Approximate values: calculated results with some random noise added.

Using approximate r²SCAN+rVV10 with HSE06 band edges, we find that the valence band offset (film relative to the substrate) for a HfSe3 (001)/RbN3 (001) stack is 0.24 eV.
Next is a Ta2O5 (100)/RbSmS2 (10-14) stack (remark: 4f levels left out), where approximate r²SCAN+rVV10 with HSE06 band edges puts the valence band offset (film relative to the substrate) at -2.55 eV.
As for a GeSb2Te4 (0001)/Lu2Si2O7 (010) stack, the valence band offset (film relative to the substrate) with approximate r²SCAN+rVV10 with HSE06 band edges comes out at 1.72 eV.
Approximate r²SCAN+rVV10 with HSE06 band edges puts the valence band offset (film relative to the substrate) for a Ca3WO6 (001)/cubic GeTe (110) stack at about -5.0 eV.
Modelling a CaMg2Sb2 (10-11)/MgO (100) stack with approximate r²SCAN+rVV10 with HSE06 band edges, one finds that the valence band offset (film relative to the substrate) is 2.97 eV.
Based on approximate r²SCAN+rVV10 with HSE06 band edges, the valence band offset (film relative to the substrate) for a Cu2HgSiSe4 (110)/rhombohedral MoS2 (0001) stack is estimated at about -0.18 eV.
For a cubic ZrO2 (110)/BeTe (110) stack, the valence band offset (film relative to the substrate) expected from approximate r²SCAN+rVV10 with HSE06 band edges is about -2.30 eV.
The approximate r²SCAN+rVV10 with HSE06 band edges prediction for the valence band offset (film relative to the substrate) of R-3m Ca2PI(0001) on P-3m1 HfS2(0001) is 1.50 eV.
The valence band offset (film relative to the substrate) obtained with approximate r²SCAN+rVV10 with HSE06 band edges for a Ge4As2Te7 (0001)/c-BN (110) stack is about 2.91 eV.
Approximate r²SCAN+rVV10 with HSE06 band edges valence band offset (film relative to the substrate) for a BeSiN2 (010)/PbBr2 (100) stack: -0.5 eV.
